## BaInF5 (Cmcm)
ML-r²SCAN results
highest zone-center longitudinal optical phonon frequency: 543 cm-1

## Na$_{3}$Au$_{5}$S$_{4}$ (No. 166)
ML-r2SCAN+rVV10 results
highest zone-center longitudinal optical phonon frequency: 365 cm-1

## BaLa$_{2}$F$_{12}$ (No. 2)
ML-r2SCAN+rVV10 results
highest zone-center longitudinal optical phonon frequency: 610 cm-1

## C$_{26}$H$_{46}$Si$_{2}$ (No. 2)
ML-r²SCAN results
highest zone-center longitudinal optical phonon frequency: 3343 cm-1

## RbAuThS$_{3}$ (No. 13)
ML-r2SCAN+rVV10 results
highest zone-center longitudinal optical phonon frequency: 334 cm-1

## GaAs3O9 (Cc)
ML-r²SCAN results
highest zone-center longitudinal optical phonon frequency: 1017 cm-1

## LiSrScBr6 (P-31c)
ML-r2SCAN+rVV10 results
highest zone-center longitudinal optical phonon frequency: 311 cm-1

## CaBi$_{2}$O$_{4}$ (No. 12)
ML-r2SCAN+rVV10 results
highest zone-center longitudinal optical phonon frequency: 601 cm-1